Rough figures, taken from calculations and perturbed at random

Q: What does approximate HSE06 hybrid DFT give for aluminum replacing zirconium (Al(Zr)) in ordered Hf0.5Zr0.5O2 [Pc] (ordered arrangement of the alloy atoms) (remark: the host may rearrange around Al_Zr(+1))?
A: The (+/0) CTL above the VBM is 0.77 eV.

Task: estimate the approximate HSE06 hybrid DFT result for W on Hf's site next to interstitial H in monoclinic HfO2 [P21/c].
Answer: (3+/2+) CTL below the CBM 2.8 eV

Q: What does approximate HSE06 hybrid DFT give for the phosphorus–phosphorus complex (P(C)–P(C)) in 4H-CSi?
A: The E_bind (E_F at midgap, positive = bound) is -0.23 eV.

Task: estimate the approximate r2SCAN meta-GGA result for manganese diffusing interstitially in monoclinic O2Zr (q = +2, unpaired electrons: 3) (remark: If the spin changes on the way, to 5 unpaired electrons, the barrier in r2SCAN could be as low as 2.84 eV; If the spin changes on the way, to 5 unpaired electrons, the barrier in HSE06 could be as low as 2.46 eV).
Answer: barrier to migration in the [1 0 1] direction 2.93 eV

Q: What does approximate HSE06 hybrid DFT give for the carbon–magnesium complex (C(O)–Mg(Al)) in alpha-Al2O3 [R-3c] (remark: the host may rearrange around C_O–Mg_Al(+3); C_O(+4) may not be converged)?
A: The E_bind ((C(O)-Mg(Al))^3+ formed from C(O)^4+ + Mg(Al)^-, positive = bound) is 2.02 eV.

Q: What does approximate HSE06 hybrid DFT give for the zinc–zinc complex (Zn(Al)–Zn(Al)) in AlN?
A: The E_bind (E_F at the VBM, positive = bound) is -0.02 eV.

Q: What does approximate r2SCAN meta-GGA give for V(C)-mediated Te(C) diffusion in diamond-cubic C (q = 0) (remark: r2SCAN's barrier changed by -0.51 eV from the smaller supercell to the larger, so it may not be converged in the cell's size)?
A: The 3D migration barrier is 10.45 eV.

Q: What does approximate r2SCAN meta-GGA give for fluorine diffusing interstitially in Si (q = -1)?
A: The 3D migration barrier is 0.47 eV.

Task: estimate the approximate HSE06 hybrid DFT result for the zirconium–vacancy complex (Zr(Si)–V(Si)) in alpha-quartz O2Si (remark: Zr_Si–v_Si can rearrange into a lower defect).
Answer: E_bind ((Zr(Si)-V(Si))^0 formed from Zr(Si)^0 + V(Si)^0, positive = bound) 2.7 eV

Q: What does approximate r2SCAN meta-GGA give for tungsten diffusing interstitially in GaN (q = +2, unpaired electrons: 2)?
A: The migration energy in the (0 0 1) plane is 0.96 eV.